Estimated by a model fitted to DFT

surrogate HSE06 predicts that a complex of a C atom occupying a Zn site and a Cl atom at an interstitial site in wurtzite ZnO (remark: shallow levels aren't counted) has a transition level for +3/+1 relative to the VBM of 1.41 eV.